Formula  Space group  Method  ⟨ε_2^inter⟩ (800–2500 nm)
LaCu9In3  C2/m, no. 12  ML-r²SCAN  55.9
BaLaPd4Al2  P-6m2, no. 187  ML-r²SCAN  29.3
Hf15GaSiSn9Pt  R-3m, no. 166  ML-r²SCAN  32.9
Pd8Ga2Sn  C2/m, no. 12  ML-r²SCAN  32.2
LaAuAl  Pnma, no. 62  ML-r²SCAN  35.0
Ba6In5  Immm, no. 71  ML-r²SCAN  30.4
Nb2Ti4GaSn  P-3m1, no. 164  ML-r²SCAN  39.7
Sn4Zn5  I4/mmm, no. 139  ML-r²SCAN  73.2
W4GaC2S  P-6m2  ML-r²SCAN  41.4
MnTaWRh  P4mm, no. 99  ML-r²SCAN  47.6
Fe6Ni3Bi16Te6S6  P-4m2  ML-r²SCAN+rVV10  26.9
YIr3B2  P6/mmm  ML-r²SCAN  25.5